Estimated by a model fitted to DFT

surrogate r2SCAN+rVV10 run on tetragonal Cu₂ZnSnS₄ (001)/orthorhombic K₂Se₃ (010) finished: work of separation per unit area = 1.09 J/m^2
surrogate r2SCAN+rVV10 run on La(111) on BaO-ended BaZrO3(001) (cubic perovskite structure) (remark: this method failed a lab check: a work of adhesion's change between two substrates) finished: interface separation energy = 1.09 J/m^2